Surrogate-model predictions

compound; symmetry; case; functional; remark; result
hexagonal BN; -; In at a site normally held by B next to C occupying one B site; surrogate HSE06; -; stabilization energy of the pair in C_B(0) + In_B(-1) → C_B–In_B(-1) 1.14 eV
YF3; Pnma; gold migration by the interstitial mechanism, orthorhombic, charge +1; ML-estimated r2SCAN; -; kinetic barrier to long-range diffusion 1.14 eV
bulk 2H-MoS2; -; vacancy left by a missing S atom and interstitial N on neighbouring sites; ML-estimated HSE06; -; pair binding energy (v_S(0) + N_i(+1) → v_S–N_i(+1)) 1.78 eV
monoclinic HfO2; P21/c; nearest-neighbor pair of Se on the O site and a Na atom occupying a Hf site; ML-HSE06; shallow levels aren't counted; energy of the +5/+3 transition above the valence band top 0.91 eV